At the ML-r2SCAN level, hexagonal CeCo3Zn2 [P6/mmm, #191] shows a modulus of rigidity (G) of 49 GPa.
At the ML-r2SCAN level, a film of Ti2AlN on CdTe(001) shows an interfacial energy σ of -0.46 J m⁻².